Surrogate-model predictions:

Calculations on K$_{2}$Se (111) [Fm$\bar{3}$m] on Bi$_{4}$Si$_{3}$O$_{12}$ (100) [I$\bar{4}$3d] with ML-r²SCAN+rVV10 yield a smallest cross-interface atomic separation of 2.41 Å.